Surrogate-model predictions

{"compound": "monoclinic HfO2", "space_group": "P21/c", "system": "substitutional W on the Hf site with As at a site normally held by O as its nearest neighbour", "method": "ML-HSE06", "neutral complex dissociation energy [eV]": 2.29}